SrPt3Cu2 in P6/mmm; ML-r²SCAN; interband ε2 (1 eV) 31.1
La8RhSn2 in C2/m; ML-r²SCAN; interband ε2 (1 eV) 38.8
Ce$_{3}$Ni$_{2}$Ga$_{8}$ in Cmmm; ML-r²SCAN; interband ε2 (1 eV) 40.0
SiAg4SnAu2 in Pmmn; ML-r²SCAN; interband ε2 (1 eV) 41.1
BaMgZn in P4/nmm; ML-r²SCAN; interband ε2 (1 eV) 25.4
Ni2Ag10Sn5Pd3 in P21/m; ML-r²SCAN; interband ε2 (1 eV) 37.2
Y$_{3}$Mg$_{3}$AgP$_{2}$ in P-62m; ML-r²SCAN; interband ε2 (1 eV) 22.2
BaCo$_{2}$Au$_{3}$Al$_{6}$ in P6$_{3}$/m; ML-r²SCAN; interband ε2 (1 eV) 35.2
Y$_{3}$NiIn$_{3}$Si$_{2}$ in P-62m; ML-r²SCAN; interband ε2 (1 eV) 20.2
Pd$_{3}$SbP in C2/m; ML-r²SCAN; interband ε2 (1 eV) 41.6
HfSn$_{3}$ in P4mm; ML-r²SCAN; interband ε2 (1 eV) 45.4
Zr6VSn3Pt2 in Pm; ML-r²SCAN; interband ε2 (1 eV) 33.5
Sr$_{2}$Pd$_{3}$BaAs$_{4}$ in P-4m2; ML-r²SCAN; interband ε2 (1 eV) 24.4
La$_{3}$Ca$_{2}$Zn in P4/mmm; ML-r²SCAN; interband ε2 (1 eV) 38.4
Na$_{4}$RuSi in P4/nmm; ML-r²SCAN; interband ε2 (1 eV) 19.7
La$_{2}$Rh$_{6}$Ga in P-3m1; ML-r²SCAN; interband ε2 (1 eV) 43.6
PdCu5Al2 in Pbam; ML-r²SCAN; interband ε2 (1 eV) 13.6
Sr3Ca3Zn4 in Amm2; ML-r²SCAN; interband ε2 (1 eV) 27.8
Sc$_{2}$Pt$_{7}$ in R-3m; ML-r²SCAN; interband ε2 (1 eV) 47.4
Ca$_{2}$Au$_{2}$Sn in Cmmm; ML-r2SCAN+rVV10; interband ε2 (1 eV) 20.7
Y$_{28}$In$_{7}$Sn$_{9}$Te$_{29}$ in P2/m; ML-r2SCAN+rVV10; interband ε2 (1 eV) 9.6
LaY3In4 in P4/mmm; ML-r²SCAN; interband ε2 (1 eV) 38.7
ordered NdSe$_{0.8}$S$_{0.2}$ in I4/mmm; ML-r²SCAN; interband ε2 (1 eV) 4.19
Ba$_{7}$Ta$_{5}$Ti in Imm2; ML-r²SCAN; interband ε2 (1 eV) 26.8
SrGa$_{3}$Bi$_{4}$ in C2/m; ML-r2SCAN+rVV10; interband ε2 (1 eV) 42.1
Sn$_{7}$Ge$_{2}$SbSe$_{6}$ in I4/mmm; ML-r²SCAN; interband ε2 (1 eV) 31.0
Pd$_{3}$Sn$_{2}$In in P6$_{3}$/mmc; ML-r²SCAN; interband ε2 (1 eV) 26.9
Pd$_{3}$Ru$_{3}$Co$_{2}$ in Pmmm; ML-r²SCAN; interband ε2 (1 eV) 80
Sc$_{6}$PtGa$_{5}$ in Cmmm; ML-r²SCAN; interband ε2 (1 eV) 36.3
ordered Hf$_{0.5}$Ti$_{0.5}$Pd in P4/mmm; ML-r²SCAN; interband ε2 (1 eV) 37.6
Ca8Sc4PdC8 in Cmcm; ML-r²SCAN; interband ε2 (1 eV) 12.0
Ca$_{4}$GaN in C2/m; ML-r2SCAN+rVV10; interband ε2 (1 eV) 14.0